Formula & Functional & Remark & Electron barrier height [eV] \\
\hline
NbB₂ contact on SiGe(110) & ML-r²SCAN with HSE06 band edges & this method failed a lab check & 0.6 \\
Rh₃Se₈ contact on Si(100), with Sc segregation & ML-r²SCAN with HSE06 band edges & this method failed a lab check & 0.2 \\
LaPb₃ contact on SiGe(110) & ML-r²SCAN with HSE06 band edges & this method failed a lab check & 0.7 \\
CoSn₂ contact on Si(100) & ML-r²SCAN with HSE06 band edges & this method failed a lab check & 0.6 \\
PdAs2 on α-Ga2O3(11-20) & ML-r²SCAN with HSE06 band edges & this method failed a lab check & 1.2 \\
ScNiGa₂ contact on ZnO(000-1) & ML-r²SCAN with HSE06 band edges & this method failed a lab check & 0.0 \\
PdGa5 on AlGaN2(000-1) & ML-r²SCAN with HSE06 band edges & this method failed a lab check & 2.1 \\
WNi₄ contact on 6H-SiC(000-1) & ML-r²SCAN with HSE06 band edges & this method failed a lab check & 1.1 \\
ZrNi₂Si₂ contact on Si(111) & ML-r²SCAN with HSE06 band edges & this method failed a lab check & 0.5 \\
NbRh₃ contact on InP(100) & ML-r²SCAN with HSE06 band edges & this method failed a lab check & 0.4 \\
Hf₂Au contact on Ga₂AsSb(001) & ML-r²SCAN with HSE06 band edges & this method failed a lab check & 0.0 \\
CaAl2 on Si(111) & ML-r²SCAN with HSE06 band edges & this method failed a lab check & 0.4 \\